Machine-learning estimates, not calculations

Co₂Al₉(011)/nickel(II) sulfide (112̄0) interface by estimated r2SCAN+rVV10 => interfacial work of separation 2.02 J m⁻²